Machine-learning estimates for known or invented materials.

ML-DFT-r2SCAN gives AuZr2Hf in No. 99 an intraband plasma frequency of 3.7 eV.
ML-DFT-r2SCAN predicts that Au3Pt3Ir4Ti4Hf4 in No. 65 has a shear modulus G of 71 GPa.
ML-DFT-r2SCAN predicts that Ca3V on amorphous SiO2 (remark: a learned potential made the glass; this method failed a lab check) has a WF_eff of 3.0 eV.
ML-r²SCAN+rVV10 with HSE06 band edges predicts that Ga(010) on LiTaO3(10−10) (lithium niobate structure) has a Schottky barrier to the conduction band of 1.1 eV.